Estimated by a model fitted to DFT

A complex of Al substituting for Hf and interstitial K in monoclinic HfO2 was studied in ML-HSE06, where its binding energy (positive if they attract) (Al_Hf(-1) + K_i(+1) → Al_Hf–K_i(0)) equals 1.06 eV. A nearest-neighbor pair of a vacancy on the Si site and Zn at a Si site in α-quartz SiO2 was studied in ML-HSE06 (remark: shallow levels aren't counted), where its -2/-4 ionization level above the VBM equals 5.7 eV. Within ML-predicted HSE06, a nearest-neighbor pair of substitutional phosphorus on the silicon sublattice and hydrogen in place of one silicon atom in 4H-SiC is found to have an energy gain upon H_Si(-3) + P_Si(+1) → H_Si–P_Si(-2) of 1.48 eV. One N atom in place of a host O atom directly beside a single La atom replacing In in bixbyite In2O3 was studied in estimated HSE06, where its binding energy (positive if they attract) (between neutral defects) equals -0.16 eV. Within ML-estimated HSE06, the Se_O-Cu_i pair in bixbyite Sc2O3 (remark: shallow levels aren't counted) is found to have a transition level above valence band (+4/+2) of 1.1 eV. Cu_i in charge state +2 in BeO (wurtzite) was studied in estimated r2SCAN, where its energy barrier for diffusion (excluding formation) equals 0.95 eV. Mn on Ga's site next to Sn on Ga's site in zinc-blende GaSb was studied in ML-estimated HSE06, where its binding energy when E_F lies at mid-gap equals 0.25 eV. Within ML-HSE06, a Ca atom occupying a Sn site next to Nb substituting for Sn in rutile SnO2 (remark: shallow levels aren't counted) is found to have a transition level above valence band (+1/0) of 0.46 eV. Within ML-estimated HSE06, the Ga_Zn-In_Zn complex in zinc-blende ZnSe in F-43m is found to have a defect-pair binding energy for Ga_Zn(-1) + In_Zn(+1) → Ga_Zn–In_Zn(0) of 0.46 eV. Within ML-predicted HSE06, C at a site normally held by Si paired with Sn substituting for Si at nearest-neighbour distance in β-Si3N4 (remark: shallow levels aren't counted) is found to have a ε(0/-2) measured down from the conduction band edge of 1.83 eV. Within ML-estimated HSE06, In at a site normally held by Hf adjacent to an empty Zr lattice site in HfZrO4 in Pc (an ordered alloy) (remark: shallow levels aren't counted) is found to have a 0/-1 level, VBM-referenced of 1.03 eV. Within surrogate r2SCAN, interstitial Al in the -1 charge state in GaAs (zinc-blende) is found to have a migration barrier of 1.12 eV. The Ga_O-Ti_Ge complex in quartz-type GeO2 was studied in surrogate HSE06, where its pair binding energy at total charge +4 equals 1.07 eV. Within estimated HSE06, interstitial Be in the first coordination shell of Ge occupying one Ga site in β-Ga2O3 (remark: shallow levels aren't counted) is found to have a ε(+3/+1) above the valence band maximum of 3.61 eV. The Cu_i-Li_i complex in diamond-cubic Ge in Fd-3m was studied in ML-estimated HSE06, where its complex binding energy, Cu_i(+1) + Li_i(+1) + 2 e⁻ → Cu_i–Li_i(0) equals 0.08 eV. Within ML-estimated r2SCAN, migration of interstitial Sn in ZrO2 in P21/c (monoclinic, charge +2) is found to have a rate-limiting migration barrier of 2.46 eV.